Estimated by a model fitted to DFT

wurtzite GaN, V_Ga defect next to a vacancy on the Ga sublattice
functional: estimated HSE06
binding energy of the pair in charge state -1: 1.04 eV

4H-SiC (P63mc), Fe on C's site next to interstitial F
functional: ML-predicted HSE06
binding energy associated with Fe_C(-1) + F_i(-1) → Fe_C–F_i(-2): 0.31 eV

α-Al2O3, Nb on Al's site next to interstitial Cu
functional: ML-estimated HSE06
neutral-state association energy: 2.15 eV

m-HfO2, first-neighbour pair formed by Na occupying one Hf site and Mg on the Hf sublattice
functional: surrogate HSE06
remark: shallow levels aren't counted
transition level below conduction band (-1/-3): 4.05 eV